Machine-learning estimates for known or invented materials (not first-principles results)

ML-DFT-r2SCAN run on NH₄Ni(HCO₂)₃ (Cm) finished: G = 13.5 GPa
ML-r2SCAN+rVV10 run on FeH₂C₆O₄S (C2/c) finished: G = 6.1 GPa
ML-DFT-r2SCAN run on Y4Ag2ZnAl (R-3m) finished: G = 32.1 GPa
ML-DFT-r2SCAN run on Ca₂PdCo₃Ga₄ (P4̄m2) finished: G = 35.6 GPa
ML-r2SCAN+U run on TiMo₂CO₈ (P1) finished: G = 61 GPa
ML-r2SCAN+rVV10 run on Rb4LaY3S8 (R-3m) finished: G = 28.7 GPa
ML-r2SCAN+rVV10 run on CsPbSb (R3̄m) finished: G = 11.0 GPa
ML-DFT-r2SCAN run on HfZrTi2 (Fm-3m) finished: G = 36.1 GPa